* C14H14Cl2ZnN2S in No. 2: ML-r²SCAN+rVV10 shifted to the HSE06 gap long-wavelength birefringence 0.39
* Zn56Ga11Au11 in No. 44: ML-r²SCAN longitudinal speed of sound 3.87 km s⁻¹